ML estimates (not simulated directly):

* hexagonal RaBe2Si2O7 in P-6m2: ML-r2SCAN Tr(κL)/3 of the isotopically pure material at room temperature (BTE, r2SCAN functional) 8 W/m-K
* glassy (In2O3)0.29(Na2O)0.237(SnO2)0.351(WO3)0.122: ML-r2SCAN with HSE06's shift (remark: a learned potential made the glass; this method failed a lab check) estimated Tauc bandgap Eg 3.0 eV
* TaGe2 on c-BN(110): ML-r2SCAN with HSE06 band edges (remark: this method failed a lab check) electron barrier height 2.8 eV
* film of cubic ScAs(100) on cubic BaO(100), coincidence cell 2: ML-r2SCAN+rVV10 (remark: this method failed a lab check) W_sep 0.8 J/m2
* (201)-oriented orthorhombic RbCaNi7As5Ru4 surface in Fmm2: ML-r2SCAN work function Φ 3.8 eV
* rhombohedral Zn-Ni-Mo-Au compound Zn2Ni2MoAu2 in R-3m: ML-r2SCAN G-modulus 40 GPa
* KAu3Te2 in P-3m1: ML-r2SCAN+rVV10 Tr(κL)/3 of the isotopically pure material at room temperature (BTE, r2SCAN functional) 0.4 W/m-K
* amorphous As69La20Sc11 oxynitride with 20% N: ML-r2SCAN (remark: a learned potential made the glass) estimated bandgap with tail states 2.9 eV
* tetragonal silver cadmium tin telluride (Ag2CdSnTe4) in I-4: ML-r2SCAN and r2SCAN+rVV10 static relative permittivity 13
* Cd0.375Mg0.625S0.25Se0.75/In0.125Al0.875As0.875P0.125 on In0.375Al0.625P(001): ML-HSE06+SOC (remark: this method failed a lab check) valence band discontinuity ΔEv (positive if higher in Cd0.375Mg0.625S0.25Se0.75) -1.0 eV
* film of NiB on InP(110): ML-r2SCAN with HSE06 band edges (remark: this method failed a lab check) electron barrier height 0.3 eV
* Ni(001)–Mo2N(001) interface: ML-r2SCAN+rVV10 (remark: this method failed a lab check) W_sep 3.9 J/m2